Machine-learning estimates, not calculations

With estimated r²SCAN+rVV10, we obtain for a Zr2Si (001) (I4/mcm)/NbO (100) (Pm-3m) junction a work of separation of 4.3 J/m². Calculations on a TiRu (110) (Pm-3m)/NiSb2 (010) (Pnnm) junction with estimated r²SCAN+rVV10 yield a work of separation of 2.6 J/m². Calculations on a CaTi2O4 (010) (Cmcm)/SrCaSn (100) (Pnma) junction with estimated r²SCAN+rVV10 (remark: this method failed a lab check: work of separation) yield a work of separation of 1.2 J/m². With estimated r²SCAN+rVV10, we obtain for a Co2MnGe (111) (Fm-3m)/PrNbO4 (22-1) (C2/c) junction (remark: this method failed a lab check: work of separation) a work of separation of 1.9 J/m². Calculations on a RhSi (111) (P213)/CoSi2 (111) (Fm-3m) junction with estimated r²SCAN+rVV10 yield a work of separation of 4 J/m². Calculations on a RhSi (100) (P213)/LaCd (110) (Pm-3m) junction with estimated r²SCAN+rVV10 yield a work of separation of 2.6 J/m². With estimated r²SCAN+rVV10, we obtain for a Ti4O5 (001) (I4/m)/ScPdSb (110) (F-43m) junction (remark: this method failed a lab check: work of separation) a work of separation of 1.8 J/m². Calculations on a TiSe2 (0001) (P-3m1)/YSe (100) (Fm-3m) junction with estimated r²SCAN+rVV10 yield a work of separation of 1.4 J/m². Calculations on a Ba3TiS5 (001) (I4/mcm)/BaZrO3 (100) (Pm-3m) junction with estimated r²SCAN+rVV10 yield a work of separation of 0.9 J/m². With estimated r²SCAN+rVV10, we obtain for an Ir2P (111) (Fm-3m)/ScPt (110) (Pm-3m) junction a work of separation of 3.5 J/m². Calculations on a Cd (0001) (P63/mmc)/VB2 (10-11) (P6/mmm) junction with estimated r²SCAN+rVV10 yield a work of separation of 1.5 J/m². Calculations on P6/mmm AlB2(0001) on P63/mmc Na3As(10-10) with estimated r²SCAN+rVV10 (remark: this method failed a lab check: work of separation) yield a work of separation of 0.8 J/m². With estimated r²SCAN+rVV10, we obtain for a CoSn2 (110) (I4/mcm)/BiOI (001) (P4/nmm) junction (remark: this method failed a lab check: work of separation) a work of separation of 0.3 J/m². With estimated r²SCAN+rVV10, we obtain for a WSi2 (001) (I4/mmm)/IrO2 (101) (P42/mnm) junction a work of separation of 3.9 J/m². Calculations on a Si (100) (Fd-3m)/Tb2O2Te (101) (I4/mmm) junction with estimated r²SCAN+rVV10 yield a work of separation of 1.4 J/m². With estimated r²SCAN+rVV10, we obtain for I4/mmm NbGa3(112) on Pnma Sr2Sn(001) (remark: this method failed a lab check: work of separation) a work of separation of 1.6 J/m². Calculations on P63/mmc Ti(10-10) on Pm-3m TiRu(110) with estimated r²SCAN+rVV10 yield a work of separation of 4.6 J/m². With estimated r²SCAN+rVV10, we obtain for a Co2MnGe (100) (Fm-3m)/PdSe2 (001) (Pbca) junction (remark: this method failed a lab check: work of separation) a work of separation of 2.2 J/m². Calculations on a TaIr3 (111) (Pm-3m)/HfC (100) (Fm-3m) junction with estimated r²SCAN+rVV10 yield a work of separation of 3.2 J/m². Calculations on a Co2FeAl (111) (Fm-3m)/La2O2S (0001) (P-3m1) junction with estimated r²SCAN+rVV10 (remark: this method failed a lab check: work of separation) yield a work of separation of 2.3 J/m². With estimated r²SCAN+rVV10, we obtain for a ThN (100) (Fm-3m)/LaZn (110) (Pm-3m) junction a work of separation of 1.7 J/m². Calculations on an IrO2 (110) (P42/mnm)/RbBr (110) (Fm-3m) junction with estimated r²SCAN+rVV10 (remark: this method failed a lab check: work of separation) yield a work of separation of 1 J/m². Calculations on a NbPd3 (101) (I4/mmm)/Fe3Al2Si4 (001) (Cmcm) junction with estimated r²SCAN+rVV10 yield a work of separation of 5.1 J/m². Calculations on a W2C (101) (Pbcn)/BeS (111)A (F-43m) junction with estimated r²SCAN+rVV10 (remark: this method failed a lab check: work of separation) yield a work of separation of 2.4 J/m². Calculations on a La (110) (Fm-3m)/Ti2GaN (0001) (P63/mmc) junction with estimated r²SCAN+rVV10 yield a work of separation of 2.7 J/m². With estimated r²SCAN+rVV10, we obtain for an Y2C (10-14) (R-3m)/RbAlF4 (001) (P4/mbm) junction (remark: this method failed a lab check: work of separation) a work of separation of 0.2 J/m². Calculations on a PtGe2 (010) (Pnnm)/SrPd2 (110) (Fd-3m) junction with estimated r²SCAN+rVV10 yield a work of separation of 2.3 J/m². Calculations on I4/m Ba2CaWO6(110) on I-4 ZnIn2Te4(001) with estimated r²SCAN+rVV10 yield a work of separation of 0.8 J/m². With estimated r²SCAN+rVV10, we obtain for a MgB2 (10-11) (P6/mmm)/Ga2O3 (0001) (R-3c) junction (remark: this method failed a lab check: work of separation) a work of separation of 1.9 J/m². Calculations on a TbMg (110) (Pm-3m)/CrB (111) (Cmcm) junction with estimated r²SCAN+rVV10 yield a work of separation of 3 J/m². Calculations on a TiSi2 (001) (Fddd)/AlPO4 (0001) (P3121) junction with estimated r²SCAN+rVV10 (remark: this method failed a lab check: work of separation) yield a work of separation of 1.8 J/m². Calculations on a Ba3P4 (010) (Fdd2)/LaCuO2 (01-12) (R-3m) junction with estimated r²SCAN+rVV10 yield a work of separation of 0.7 J/m².